Machine-learning estimates, not calculations

When I4/mcm CoSn2(100) on Fd-3m LuIr2(111) is calculated with ML-estimated r2SCAN+rVV10, the interfacial work of separation is 3 J m⁻².
We ran ML-estimated r2SCAN+rVV10 on a Cu3Au(110)/MnPd(001) stack and found that its interfacial work of separation is 3 J m⁻².
We ran ML-estimated r2SCAN+rVV10 on P63/mmc Ti2AlN(0001) on P42/mnm MoO2(001) and found that its interfacial work of separation is 4.3 J m⁻².
When a Pd4Se(001)/LaMg3(100) stack is calculated with ML-estimated r2SCAN+rVV10, the interfacial work of separation is 4.1 J m⁻².
When an In(001)/ZrB12(100) stack is calculated with ML-estimated r2SCAN+rVV10, the interfacial work of separation is 2 J m⁻².
We ran ML-estimated r2SCAN+rVV10 on Fm-3m Al(110) on R-3m RbHoS2(0001) (remark: this method failed a lab check: work of separation) and found that its interfacial work of separation is 0.2 J m⁻².
When Pm-3n V3Si(100) on Pm-3m Ti3AlC(100) is calculated with ML-estimated r2SCAN+rVV10, the interfacial work of separation is 3.7 J m⁻².
We ran ML-estimated r2SCAN+rVV10 on an YGe(001)/TbAsO4(110) stack (remark: this method failed a lab check: work of separation) and found that its interfacial work of separation is 1.2 J m⁻².
We ran ML-estimated r2SCAN+rVV10 on a HoHg(110)/CdF2(110) stack (remark: this method failed a lab check: work of separation) and found that its interfacial work of separation is 2.7 J m⁻².
We ran ML-estimated r2SCAN+rVV10 on a ScRh3(110)/TmTl(110) stack and found that its interfacial work of separation is 4 J m⁻².
We ran ML-estimated r2SCAN+rVV10 on a Si(110)/tetragonal BaTiO3(100) stack and found that its interfacial work of separation is 1.5 J m⁻².
When Pnma TiSi(210) on P-31m CdAs2O6(10-10) is calculated with ML-estimated r2SCAN+rVV10 (remark: this method failed a lab check: work of separation), the interfacial work of separation is 3.2 J m⁻².